Estimated by a model fitted to DFT

Compound  Symmetry  System  Theory  Remark  Transition level ε(-/2-) measured from the VBM [eV]
θ-Al2O3  C2/m  C interstitial paired with a vacant O site  surrogate HSE06  shallow levels aren't counted  5.69